According to ML-r²SCAN, ZnO(10-10) with a PdBi2 overlayer has an interfacial energy σ of 1.0 J m-2.